Predictions of a model fitted to DFT (not first-principles results)

## sulvanite-type copper vanadium selenide, (100) facet
ML-r2SCAN results
E_vac − E_VBM: 4.4 eV

## ordered InAs0.5P0.5 (space group P-4m2, no. 115), (112) facet
ML-r²SCAN+rVV10 results
E_vac − E_VBM: 5.2 eV

## Dy4Te3S4 (space group C2/m, no. 12), (11-1) facet
ML-r2SCAN results
remark: 4f levels left out
E_vac − E_VBM: 5.6 eV

## Ca2Cd2As2S (space group R-3m, no. 166), (0001) facet
ML-r2SCAN results
E_vac − E_VBM: 4.4 eV

## BaRa2Si3O9 (space group P-1, no. 2), (01-1) facet
ML-r2SCAN results
E_vac − E_VBM: 5.2 eV

## BiCaO2Cl (space group P2_1/m, no. 11), (100) facet
ML-r²SCAN+D4 results
E_vac − E_VBM: 6.7 eV

## Bi4La6O15 (space group C2/c, no. 15), (001) facet
ML-r2SCAN results
E_vac − E_VBM: 4.7 eV

## (NH4)(N3O4) (space group P21/c), (110) surface
ML-r2SCAN results
E_vac − E_VBM: 6.8 eV

## Cu2CdSnTe2Se2 (space group C2), (100) surface
ML-r²SCAN+rVV10 results
E_vac − E_VBM: 4.9 eV

## NaTaN2 (space group P4/nmm, no. 129), (100) facet
ML-r²SCAN+rVV10 results
E_vac − E_VBM: 3.8 eV

## Nd4Sm2O9 (space group C2/m, no. 12), (001) facet
ML-r2SCAN results
remark: 4f levels left out
E_vac − E_VBM: 5.5 eV

## bismuth niobate (space group Pbcn, no. 60), (001) facet
ML-r2SCAN results
E_vac − E_VBM: 7.2 eV

## Ag3Ca2BrO6 (space group C2/m, no. 12), (010) facet
ML-r2SCAN results
E_vac − E_VBM: 4.9 eV

## cadmium germanium phosphide (space group I-42d, no. 122), (100) facet
ML-r2SCAN results
E_vac − E_VBM: 5.3 eV

## Sr2ScGaTe5 (space group Cmc2_1, no. 36), (110) facet
ML-r²SCAN+rVV10 results
E_vac − E_VBM: 5.0 eV

## selenium trioxide (space group C2/c, no. 15), (110) facet
ML-r2SCAN results
E_vac − E_VBM: 9.4 eV